{"compound": "TbPt10B2", "space_group": "#129", "method": "ML-r2SCAN", "resistivity times mean free path [×10⁻¹⁶ Ω m²]": 13.2}
{"compound": "SrLa2O4", "space_group": "Cmcm", "system": "(001) surface, from the bulk band edges", "method": "ML-HSE06", "electron affinity [eV]": 1.41}
{"compound": "Zr2AlB2", "space_group": "#65", "method": "ML-r2SCAN", "interband ε2 (1.25 eV)": 20.6}
{"compound": "Ti12Pd6Al", "space_group": "#204", "method": "ML-r2SCAN", "states at Fermi level [per eV per atom]": 0.69}